Al₀.₄₃₇₅Ga₀.₅₆₂₅N–In₀.₁₂₅Al₀.₅₆₂₅Ga₀.₃₁₂₅N heterointerface on a (0001) InN substrate by ML-HSE06+SOC (remark: this method failed a lab check) → electron barrier from the first layer into the second -0.05 eV
In0.125Al0.0625Ga0.8125As/GaAs0.875P0.125 on GaAs(001) by ML-HSE06+SOC (remark: this method failed a lab check) → electron barrier from the first layer into the second 0.16 eV
In₀.₃₁₂₅Al₀.₆₈₇₅As₀.₈₁₂₅Sb₀.₁₈₇₅–In₀.₃₇₅Al₀.₁₂₅Ga₀.₅As₀.₉₃₇₅Sb₀.₀₆₂₅ heterointerface on a (001) GaP₀.₂₅Sb₀.₇₅ substrate by ML-HSE06+SOC (remark: this method failed a lab check) → electron barrier from the first layer into the second -0.63 eV
ZnTe–MgSe₀.₄₃₇₅Te₀.₅₆₂₅ heterointerface on a (110) GaAs substrate by ML-HSE06+SOC (remark: this method failed a lab check) → electron barrier from the first layer into the second -0.28 eV